Rough figures, taken from calculations and perturbed at random

With approximate HSE06, we obtain for Al on the Ti site in rutile (TiO2) (remark: sensitive to the host's soft mode) a position of the +1/0 level above the VBM of 0.2 eV.
Calculations on Al on Si's site next to Zr on Si's site in α-quartz SiO2 in P3221 with approximate HSE06 (remark: the host may rearrange around Al_Si–Zr_Si(+1)) yield a complex binding energy for total charge +1 of 0.2 eV.
Calculations on the N_O substitutional defect with one Al atom in place of a host Hf atom as its nearest neighbour in HfZrO4 in Pc (an ordered alloy) with approximate HSE06 yield a pair binding energy at total charge -2 of -0.1 eV.
With approximate HSE06, we obtain for Cu on Ga's site next to Se on As's site in ZB GaAs a fixed-charge binding energy (q = 0) of 0.7 eV.
Calculations on B migration by the vacancy mechanism in SiC in F-43m (3C, on C's site, paired with a vacancy of C, charge +1) with approximate r2SCAN yield a long-range migration barrier (in all three dimensions) of 5.76 eV.
Calculations on F on O's site next to a vacancy of O in hexagonal La2O3 with approximate HSE06 yield a transition level above valence band (-2/-3) of 5.53 eV.
With approximate r2SCAN, we obtain for P on interstitial sites with charge +5 in α-Al2O3 (remark: r2SCAN's barrier changed by +0.91 eV from the smaller supercell to the larger, so it may not be converged in the cell's size) a rate-limiting migration barrier (in all three dimensions) of 3.66 eV.
With approximate HSE06, we obtain for the nearest-neighbour configuration of Si at a site normally held by In and a single Se atom replacing P in ZB InP a charge-conserving binding energy for Se_P(+1) + Si_In(+1) → Se_P–Si_In(+2) of -0.56 eV.
Calculations on N on O's site next to Si on Ga's site in β-Ga2O3 with approximate HSE06 yield a complex binding energy, N_O(+1) + Si_Ga(+1) → N_O–Si_Ga(+2) of -0.96 eV.
Calculations on substitutional Se on the Si site with Pt occupying one Si site as its nearest neighbour in silicon with approximate HSE06 yield a binding energy (positive if they attract) (Pt_Si(0) + Se_Si(+1) → Pt_Si–Se_Si(+1)) of 1.09 eV.
With approximate HSE06, we obtain for a complex of nitrogen substituting for oxygen and a gallium vacancy in InGaZnO4 in P2/m (an ordered alloy) (remark: the host may rearrange around N_O–v_Ga(+1); the host may rearrange around v_Ga(0); v_Ga can rearrange into a lower defect) a fixed-charge binding energy for N_O(+1) + v_Ga(0) → N_O–v_Ga(+1) of 5.38 eV.
With approximate r2SCAN, we obtain for the interstitial Pt atom carrying total charge +2 in BeO in P63mc (wurtzite) an energy barrier for diffusion (excluding formation) (in all three dimensions) of 1.25 eV.